Surrogate-model predictions

| Formula | Theory | Remark | W$_{sep}$ [J m⁻²] |
|---|---|---|---|
| B$_{6}$P(10$\bar{1}$1) (R$\bar{3}$m)/LuNiSb(110) (F$\bar{4}$3m) | estimated r2SCAN+rVV10 | - | 3.3 |
| TaTe$_{4}$(100) (P4/mcc)/AcOCl(001) (P4/nmm) | estimated r2SCAN+rVV10 | this method failed a lab check: work of separation | 0.3 |
| CuAl$_{2}$(101) (I4/mcm)/Pb(111) (Fm$\bar{3}$m) | estimated r2SCAN+rVV10 | - | 1.38 |
| Sn(110) (I4$_{1}$/amd)/Cu$_{2}$O(110) (Pn$\bar{3}$m) | estimated r2SCAN+rVV10 | this method failed a lab check: work of separation | 1.63 |
| Ti$_{2}$O(01$\bar{1}$1) (P$\bar{3}$m1)/Cu$_{3}$Al(100) (Pmmn) | estimated r2SCAN+rVV10 | - | 3.08 |
| Ni$_{3}$P(110) (I$\bar{4}$)/Bi$_{2}$Te$_{2}$Se(0001) (R$\bar{3}$m) | estimated r2SCAN+rVV10 | this method failed a lab check: work of separation | 0.84 |
| Na(110) (Im$\bar{3}$m)/LaZn$_{5}$(0001) (P6/mmm) | estimated r2SCAN+rVV10 | - | 1.23 |
| Ta-terminated Ta$_{2}$N(10$\bar{1}$1) with an Al(001) overlayer | estimated r2SCAN+rVV10 | this method has passed no lab check, and failed one on pairs that react | 3.94 |